Estimates for ideal, clean interfaces

formula & method & remark & result \\
\hline
LaRh(001) [Cmcm] on Sb(0001) [R-3m] & ML-r²SCAN+rVV10 & - & ideal work of separation (W_sep) 1.66 J m-2 \\
Y(0001)/Al-terminated 211 MAX-structured Ta2AlC(0001) stack & ML-r²SCAN+rVV10 & this method has passed no lab check, and failed one on pairs that react & separation work 2.96 J m-2 \\
Im-3m Ta(111) on Cmcm NiB(111) & ML-r²SCAN+rVV10 & - & ideal work of separation (W_sep) 4.87 J m-2 \\
Ba2ZnO3(001) [C2/c] on CuGaO2(01-12) [R-3m] & ML-r²SCAN+rVV10 & - & ideal work of separation (W_sep) 1.23 J m-2 \\
CuAl2(101) [I4/mcm] on LuPd(100) [Pm-3m] & ML-r²SCAN+rVV10 & - & ideal work of separation (W_sep) 3.1 J m-2 \\
Mo(100) [Im-3m] on Bi4Si3O12(100) [I-43d] & ML-r²SCAN+rVV10 & this method failed a lab check: work of separation & ideal work of separation (W_sep) 2.33 J m-2 \\
Fm-3m Cu(110) on I4/mcm Ba3SiO5(110) & ML-r²SCAN+rVV10 & this method failed a lab check: work of separation & ideal work of separation (W_sep) 1.15 J m-2 \\
I4/mmm Hf3Te2(001) on P2/c ScNbO4(110) & ML-r²SCAN+rVV10 & this method failed a lab check: work of separation & ideal work of separation (W_sep) 0.3 J m-2 \\
CrB4(100) [Pnnm] on CdSe(100) [F-43m] & ML-r²SCAN+rVV10 & this method failed a lab check: work of separation & ideal work of separation (W_sep) 2.24 J m-2 \\
SrTl(100) [Pm-3m] on HfC(100) [Fm-3m] & ML-r²SCAN+rVV10 & - & ideal work of separation (W_sep) 1.34 J m-2 \\
CoPt(001) [P4/mmm] on ZnGa2O4(100) [Fd-3m] & ML-r²SCAN+rVV10 & this method failed a lab check: work of separation & ideal work of separation (W_sep) 2.97 J m-2 \\
NbAu2(10-11) [P6/mmm] on Rb2O(111) [Fm-3m] & ML-r²SCAN+rVV10 & this method failed a lab check: work of separation & ideal work of separation (W_sep) 0.69 J m-2 \\